Machine-learning estimates, not calculations

We ran ML-predicted hybrid DFT (HSE06) on a S_Si-Sn_Si pair in 4H-CSi and found that its binding energy (positive if they attract) (S_Si(+1) + Sn_Si(0) → S_Si–Sn_Si(+1)) is 0.09 eV. We ran ML-predicted hybrid DFT (HSE06) on an As_O-Vac_Hf pair in monoclinic HfO2 and found that its binding energy (positive if they attract) (between neutral defects) is 7.01 eV.